Estimates for ideal, clean interfaces

Task: estimate the estimated r2SCAN+rVV10 result for Ta(110) on top of BaSO₄(100) (remark: this method failed a lab check: a work of adhesion's change between two substrates).
Answer: separation work 0.81 J/m²

Task: estimate the estimated r2SCAN+rVV10 result for R-3m Ba₃V₂O₈(0001)/P-3m1 MgBr₂(0001).
Answer: ideal work of separation (W_sep) 0.22 J/m²

Q: What does estimated r2SCAN+rVV10 give for I4₁/amd Mo₂N(001)/Pnnm RuP₂(010) (remark: this method failed a lab check: work of separation)?
A: The ideal work of separation (W_sep) is 2.81 J/m².

Q: What does estimated r2SCAN+rVV10 give for Pb(111) on top of TiAl-ended Ti₃AlC(001) (remark: this method has passed no lab check, and failed one on pairs that react)?
A: The separation work is 1.69 J/m².

Q: What does estimated r2SCAN+rVV10 give for Pa-3 PdSb₂(100)/Cmcm YGe(010)?
A: The ideal work of separation (W_sep) is 1.7 J/m².

Task: estimate the estimated r2SCAN+rVV10 result for P6₃/mmc Mo₂GaC(10-10)/F-43m GaSb(110) (remark: this method failed a lab check: work of separation).
Answer: ideal work of separation (W_sep) 1.01 J/m²

Q: What does estimated r2SCAN+rVV10 give for Pm-3m Pd₃Sn(111)/Pna2₁ BeSiN₂(100) (remark: this method failed a lab check: work of separation)?
A: The ideal work of separation (W_sep) is 2.35 J/m².

Q: What does estimated r2SCAN+rVV10 give for Pm-3n Cr3Si(100) on I4/mcm Fe2B(001)?
A: The ideal work of separation (W_sep) is 5.09 J/m².

Q: What does estimated r2SCAN+rVV10 give for P6₃/mmc Ti₂AlN(0001)/Fd-3m PrMg₂(111)?
A: The ideal work of separation (W_sep) is 2.71 J/m².

Task: estimate the estimated r2SCAN+rVV10 result for R-3m Bi(01-12)/P6₃/mmc Tc(10-11).
Answer: ideal work of separation (W_sep) 2.7 J/m²

Q: What does estimated r2SCAN+rVV10 give for I4/mmm Ba₂SnO₄(001)/F-43m CdTe(100)?
A: The ideal work of separation (W_sep) is 0.48 J/m².

Task: estimate the estimated r2SCAN+rVV10 result for Sr(001) on top of TiAl-ended Ti₃AlN(111) (remark: this method has passed no lab check, and failed one on pairs that react).
Answer: separation work 1.63 J/m²

Task: estimate the estimated r2SCAN+rVV10 result for P-6m2 WC(10-11)/Fm-3m MgS(100) (remark: this method failed a lab check: work of separation).
Answer: ideal work of separation (W_sep) 1.8 J/m²

Q: What does estimated r2SCAN+rVV10 give for Ni(111) on top of Si-ended Mo₅Si₃(110) (remark: this method has passed no lab check, and failed one on pairs that react)?
A: The separation work is 4.47 J/m².

Task: estimate the estimated r2SCAN+rVV10 result for Pnnm OsP₂(010)/P3₁21 AlPO₄(0001).
Answer: ideal work of separation (W_sep) 1.19 J/m²

Task: estimate the estimated r2SCAN+rVV10 result for P21/m Pt6Si5(001) on P42/mnm MgF2(100) (remark: this method failed a lab check: work of separation).
Answer: ideal work of separation (W_sep) 0.36 J/m²